Estimates, from a fitted model

# ML-estimated E_g [eV]; ML-estimated melting point T_m [kelvins]
YSeBiO2 1.18, 1561
VP2O6.86N0.14 2.36, 1094
OSe2NF5 4.34, 339
Sr2NiN2 [I4/mmm] 1.15, 1573
Sr(FeTe2)2 0.15, 1132
NaHg4P3 0.85, 730
Cu3PS0.9Se3.1 1.58, 996
NaYTe2 2.29, 1562